Estimated by a model fitted to DFT

crystal; functional; remark; work of separation [J/m²]
TiN (001)/SnO₂ (110); surrogate r2SCAN+rVV10; this method failed a lab check: a work of adhesion's change between two substrates; 2.06
Fm-3m TaC(100) on Pm-3m LaSn3(100); surrogate r2SCAN+rVV10; -; 1.49
tetragonal Pt₂Si (100) covered by orthorhombic Pt₃Ge₂ (001); surrogate r2SCAN+rVV10; -; 2.34
cubic InSb (110) covered by monoclinic Cu₂SiS₃ (010); surrogate r2SCAN+rVV10; -; 0.44